Estimated by a model fitted to DFT

Q: What does surrogate r2SCAN+rVV10 give for BaAg2(112) [Imma] covered by MgB2(10-11) [P6/mmm]?
A: The work of separation is 1.5 J/m².

Q: What does surrogate r2SCAN+rVV10 give for YPt3(100) [Pm-3m] covered by Pt2Ge3(100) [Pnma]?
A: The work of separation is 3.97 J/m².

Q: What does surrogate r2SCAN+rVV10 give for Cs2TeCl6(110) [Fm-3m] covered by Au(110) [Fm-3m] (remark: this method failed a lab check: work of separation)?
A: The work of separation is 0.39 J/m².

Q: What does surrogate r2SCAN+rVV10 give for B(01-12) [R-3m] covered by TaN(100) [Fm-3m] (remark: this method failed a lab check: work of separation)?
A: The work of separation is 3.11 J/m².

Q: What does surrogate r2SCAN+rVV10 give for P63/mmc V2GaC(10-10) on Im-3m V(100)?
A: The work of separation is 2.95 J/m².

Q: What does surrogate r2SCAN+rVV10 give for I4/mmm Sr3Ti2O7(001) on R-3m AgScO2(0001)?
A: The work of separation is 1.11 J/m².

Q: What does surrogate r2SCAN+rVV10 give for RbPrSe2(10-11) [R-3m] covered by MgSiAs2(110) [I-42d]?
A: The work of separation is 0.41 J/m².

Q: What does surrogate r2SCAN+rVV10 give for KNdS2(0001) [R-3m] covered by TiSi2(001) [Fddd] (remark: this method failed a lab check: work of separation)?
A: The work of separation is 0.32 J/m².

Q: What does surrogate r2SCAN+rVV10 give for SrCl2(111) [Fm-3m] covered by CaMg2As2(10-11) [P-3m1]?
A: The work of separation is 0.34 J/m².

Q: What does surrogate r2SCAN+rVV10 give for Pb(111) on TiO2(110) (rutile structure) (remark: this method failed a lab check: a work of adhesion's change between two substrates)?
A: The work of separation is 0.73 J/m².

Task: estimate the surrogate r2SCAN+rVV10 result for BiInO3(100) [Pna21] covered by TaN(10-10) [P-6m2] (remark: this method failed a lab check: work of separation).
Answer: work of separation 1.47 J/m²

Task: estimate the surrogate r2SCAN+rVV10 result for Ag(100) [Fm-3m] covered by ZrTe2(0001) [P-3m1].
Answer: work of separation 0.94 J/m²

Q: What does surrogate r2SCAN+rVV10 give for Gd2O3(110) [Ia-3] covered by V(110) [Im-3m] (remark: this method failed a lab check: work of separation)?
A: The work of separation is 2.65 J/m².

Q: What does surrogate r2SCAN+rVV10 give for K2Pt(111) [Fm-3m] covered by BaCl2(001) [Pnma]?
A: The work of separation is 0.47 J/m².

Q: What does surrogate r2SCAN+rVV10 give for Mg2NF(001) [I41/amd] covered by KLaTe2(0001) [R-3m]?
A: The work of separation is 0.32 J/m².

Task: estimate the surrogate r2SCAN+rVV10 result for PdHg(111) [P4/mmm] covered by V2C(110) [Pbcn].
Answer: work of separation 3.92 J/m²

Q: What does surrogate r2SCAN+rVV10 give for Ru(10-10) [P63/mmc] covered by HfB2(10-11) [P6/mmm]?
A: The work of separation is 4.69 J/m².

Q: What does surrogate r2SCAN+rVV10 give for Ti2O(01-11) [P-3m1] covered by PrH2(111) [Fm-3m]?
A: The work of separation is 1.65 J/m².

Q: What does surrogate r2SCAN+rVV10 give for RbNdS2(10-14) [R-3m] covered by Ho2O2Se(01-11) [P-3m1]?
A: The work of separation is 0.61 J/m².

Task: estimate the surrogate r2SCAN+rVV10 result for BaAgP(10-10) [P63/mmc] covered by Ni3S2(10-11) [R32] (remark: this method failed a lab check: work of separation).
Answer: work of separation 0.68 J/m²

Q: What does surrogate r2SCAN+rVV10 give for an Os(0001)/B-terminated W2B(001) stack (remark: this method has passed no lab check, and failed one on pairs that react)?
A: The work of separation is 4.92 J/m².

Task: estimate the surrogate r2SCAN+rVV10 result for CrSb(10-10) [P63/mmc] covered by TaMoN(001) [P4/nmm].
Answer: work of separation 0.85 J/m²

Task: estimate the surrogate r2SCAN+rVV10 result for HfSe2(0001) [P-3m1] covered by Co2B(101) [I4/mcm] (remark: this method failed a lab check: work of separation).
Answer: work of separation 1.04 J/m²

Q: What does surrogate r2SCAN+rVV10 give for Ga2O3(100) [C2/m] covered by Ni3N(0001) [P6322] (remark: this method failed a lab check: work of separation)?
A: The work of separation is 1.29 J/m².

Q: What does surrogate r2SCAN+rVV10 give for Nb3B2(111) [P4/mbm] covered by Cu3Sn(001) [Pmmn]?
A: The work of separation is 3.5 J/m².

Q: What does surrogate r2SCAN+rVV10 give for Cmcm CaAg(001) on P6/mmm LaCu2(10-11)?
A: The work of separation is 1.61 J/m².

Q: What does surrogate r2SCAN+rVV10 give for Cu2GeTe3(101) [Imm2] covered by YGe3(021) [Cmcm]?
A: The work of separation is 1.15 J/m².

Q: What does surrogate r2SCAN+rVV10 give for BAs(110) [F-43m] covered by NiFe2O4(100) [Imma] [spinel (110)]?
A: The work of separation is 1.72 J/m².

Q: What does surrogate r2SCAN+rVV10 give for R-3m MgB9N(0001) on R3m MoS2(0001)?
A: The work of separation is 0.72 J/m².

Q: What does surrogate r2SCAN+rVV10 give for LuRh2(111) [Fd-3m] covered by TbMg(100) [Pm-3m]?
A: The work of separation is 3.57 J/m².

Task: estimate the surrogate r2SCAN+rVV10 result for Pa(101) [I4/mmm] covered by SrMg(110) [Pm-3m].
Answer: work of separation 1.81 J/m²

Task: estimate the surrogate r2SCAN+rVV10 result for W(110) [Im-3m] covered by Nb5B6(010) [Cmmm].
Answer: work of separation 5.07 J/m²